* Mn1 O4 Pt1 (C2/m): ML-r²SCAN+U+rVV10 and HSE06 electronic polarizability 10.5 Å³ per formula unit
* Co2 Ir1 Ru1 (F-43m): ML-DFT (r2SCAN) D(E_F) with spin-orbit interaction 1.05 per eV per atom
* As4 Cd2 Hf1 Si1 (I-42m), at 300 K: ML-DFT (r2SCAN) off-diagonal contribution to lattice thermal conductivity in percent 2.2
* Al2 Fe3 Mg1 Ti1 (P1): ML-DFT (r2SCAN) vibrational free energy at 298 K 9 meV per atom